Machine-learning estimates, not calculations

Calculations on Ru<sub>7</sub>B<sub>3</sub>(11-20) deposited on Pd<sub>3</sub>S(001) with ML-predicted r2SCAN+rVV10 yield a work of separation of 3.7 J m-2.

Calculations on Ti<sub>3</sub>AlC<sub>2</sub>(0001) deposited on NbSi<sub>2</sub>(10-10) with ML-predicted r2SCAN+rVV10 yield a work of separation of 4.15 J m-2.

Calculations on SeO<sub>2</sub>(100) deposited on SiO<sub>2</sub>(101) [P4<sub>1</sub>2<sub>1</sub>2] with ML-predicted r2SCAN+rVV10 yield a work of separation of 2.07 J m-2.

With ML-predicted r2SCAN+rVV10, we obtain for R-3m RbLuS2(10-14) on I-42d AgInSe2(110) a work of separation of 0.53 J m-2.

Calculations on I4/mmm Y2BiO2(001) on Pm-3m BaMoO3(100) with ML-predicted r2SCAN+rVV10 yield a work of separation of 2.39 J m-2.

With ML-predicted r2SCAN+rVV10, we obtain for Pnma barium hydride (100) on P4/mmm potassium tetrachloroplatinate (111) a work of separation of 0.42 J m-2.

Calculations on Ni<sub>3</sub>Se<sub>2</sub>(01-12) deposited on TmAu(110) with ML-predicted r2SCAN+rVV10 yield a work of separation of 2.22 J m-2.

With ML-predicted r2SCAN+rVV10, we obtain for Pnnm CrB4(100) on I41md TaAs(103) a work of separation of 3.31 J m-2.